crystal	symmetry	method	result
tetragonal ZnCu$_{4}$La$_{2}$Si$_{3}$	P-4m2	ML-DFT (r2SCAN)	interband ε2 (0.5 eV) 57
orthorhombic Sn$_{2}$AgAl$_{3}$Mg$_{3}$	Pmmm	ML-DFT (r2SCAN)	reflectance (633 nm) 69.4 %